Approximate values: calculated results with some random noise added.

The p-type SBH obtained with approximate r2SCAN with HSE06 band edges for the GaN(0001)/OsO2 interface (remark: this method failed its lab check) is about 1.1 eV.
The approximate r2SCAN+rVV10 with HSE06 band edges value of the p-type SBH for Mg(0001)/1L-ZrSe3 (remark: the sheet didn't stay whole; this method failed a lab check: a barrier's change between two contacts, against spectra) is 1.13 eV.
The predicted p-type SBH for the 6H-SiC(0001)/VSn2 interface (remark: this method failed its lab check), using approximate r2SCAN with HSE06 band edges, is 1.9 eV.
System: P63/mmc La(0001) on Pa-3 ZnSe2(100) (remark: this method failed a lab check: a barrier's change between two metals on one substrate); functional: approximate r2SCAN+rVV10 with HSE06 band edges; p-type SBH: about 1.23 eV.
Approximate r2SCAN with HSE06 band edges p-type SBH for the InAlAs2(110)/Hf2Pd interface (remark: this method failed its lab check): 1.15 eV.
When the Si(110)/IrSi interface, with interfacial Al (remark: this method failed its lab check) is treated with approximate r2SCAN with HSE06 band edges, the p-type SBH is 0.8 eV.
For a rhombohedral Bi3Se4(0001)/rhombohedral ZnSnF6(01-12) Schottky contact (remark: this method failed a lab check: a barrier's change between two metals on one substrate), the p-type SBH expected from approximate r2SCAN+rVV10 with HSE06 band edges is 6.09 eV.
The approximate r2SCAN with HSE06 band edges data give the p-type SBH for the H-terminated diamond(110)/Nb3Pt interface (remark: this method failed its lab check) as 0.21 eV.
What does approximate r2SCAN with HSE06 band edges give for the p-type SBH of the H-terminated diamond(100)/TaB interface (remark: this method failed its lab check)? 0.70 eV.
System: Nb3Te on Si(110) (remark: this method failed its lab check); functional: approximate r2SCAN with HSE06 band edges; p-type SBH: about 0.57 eV.
